# Estimates from a network trained on simulations for real and hypothetical materials (not first-principles results)

With ML-r²SCAN, we obtain for potassium in ruthenium at 750 K a grain-boundary segregation free energy ΔG_seg of -1.70 eV.
With ML-r2SCAN+rVV10 with HSE06 band edges, we obtain for ML MoS2 contacted by W(110) (remark: this method failed a lab check) an electron injection barrier of 0.79 eV.
Calculations on Cs2UBr4F2 (C2, no. 5) with ML-r2SCAN+U yield an elastic shear modulus of 5.4 GPa.
With ML-r²SCAN, we obtain for amorphous SiO2/HfO2 with a dipole layer of V oxide (remark: a learned potential made the glass; this method failed a lab check; the HfO2 is largely crystalline) a Vth change of -0.233 V.
Calculations on melt-quenched amorphous Ga60Ge32Si8 with an ML model of a learned potential yield a density (d) of 4.73 g cm⁻³.
With ML-r²SCAN, we obtain for Ba8Zr3Ta4Se6O18 (I4/mmm) a bulk modulus B0 of 104 GPa.
With ML-RPBE, we obtain for Pt2IrGa(111) (P4/mmm, no. 123) a DFT (RPBE) adsorption energy for H* of -0.44 eV.
With ML-r²SCAN, we obtain for Ca4AgAl(101) (P4/mmm, no. 123) an E_vac − EF of 2.81 eV.
With ML-r2SCAN+U and HSE06, we obtain for Sn(NO4)F (C2/c) a high-frequency relative permittivity of 2.63.
Calculations on In3Rh3Au(110) (Cmmm, no. 65) with ML-DFT-LDA yield a specific surface energy of 1.50 J m⁻².
With ML-HSE, we obtain for Ga7YO12 (C2/c, no. 15) a ΔHf of -2.18 eV atom⁻¹.
With ML-HSE, we obtain for the (101) face of Nd2O2Te (neodymium oxytelluride) (I4/mmm, no. 139) (from the bulk band edges) (remark: 4f levels left out) an ionization potential (IP) of 3.51 eV.
Calculations on Ba3Ca7As3O8 (Cmmm, no. 65) with ML-r2SCAN, quasi-harmonic to first order yield a mean linear thermal expansion coefficient at 300 K from r2SCAN of 13.5 10⁻⁶/K.
With ML-r²SCAN, we obtain for TiGa2SiAs2O10 (P21212) an ε(0) of 9.8.
With ML-HSE, we obtain for SrV(PO4)2 (C2/m, no. 12) a high-frequency relative permittivity of 3.33.
Calculations on the (0001) surface of Mg3ZrTi2Au6 (P-6m2) with ML-r²SCAN yield a specific surface energy of 1.17 J m⁻².